- Co2MnSn (100) [Fm-3m]/SrY2O4 (001) [Pnma] stack: ML-r2SCAN+rVV10 with HSE06 band edges (remark: this method failed a lab check) barrier height ΦBn 1.7 eV
- Pd (110) [Fm-3m]/BeSe (110) [F-43m] stack: ML-r2SCAN+rVV10 with HSE06 band edges (remark: this method failed a lab check) barrier height ΦBn 1.9 eV
- BaMoO3 (100) [Pm-3m]/Cs2PtC2 (10-10) [P-3m1] stack: ML-r2SCAN+rVV10 with HSE06 band edges (remark: this method failed a lab check) barrier height ΦBn 1.1 eV
- Pm-3m VTc(100) on P63mc ZnO(11-20): ML-r2SCAN+rVV10 with HSE06 band edges (remark: this method failed a lab check) barrier height ΦBn 0.0 eV
- Pm-3m LaZn(100) on Pnna BiTaO4(100), fit 2: ML-r2SCAN+rVV10 with HSE06 band edges (remark: this method failed a lab check) barrier height ΦBn 0.6 eV
- TiSi (110) [Pnma]/BeSiN2 (100) [Pna21] stack: ML-r2SCAN+rVV10 with HSE06 band edges (remark: this method failed a lab check) barrier height ΦBn 3.5 eV
- TiN (100) [Fm-3m]/SrSnO3 (001) [Pnma] stack: ML-r2SCAN+rVV10 with HSE06 band edges (remark: this method failed a lab check) barrier height ΦBn -0.1 eV
- Ti2AlC (0001) [P63/mmc]/SrBi2Ta2O9 (100) [Cmc21] stack: ML-r2SCAN+rVV10 with HSE06 band edges (remark: this method failed a lab check) barrier height ΦBn 0.9 eV
- CoAl (100) [Pm-3m]/CaCN2 (01-12) [R-3m] stack: ML-r2SCAN+rVV10 with HSE06 band edges (remark: this method failed a lab check) barrier height ΦBn 2.0 eV
- Mg (10-11) [P63/mmc]/In6S7 (001) [P21/m] stack: ML-r2SCAN+rVV10 with HSE06 band edges (remark: this method failed a lab check) barrier height ΦBn 0.0 eV
- CuAu (001) [P4/mmm]/BeO (11-20) [P63mc] stack: ML-r2SCAN+rVV10 with HSE06 band edges (remark: this method failed a lab check) barrier height ΦBn 4.7 eV
- P21212 Pd7Se4(100) on P63mc ZnO(11-20): ML-r2SCAN+rVV10 with HSE06 band edges (remark: this method failed a lab check) barrier height ΦBn 0.5 eV